formula & space group & case & functional & ionization potential (IP) [eV] \\
\hline
Rb$_6$SrBr$_8$ & R$\bar{3}$, No. 148 & (0001) facet, from the bulk band edges & ML-HSE06 & 6.61 \\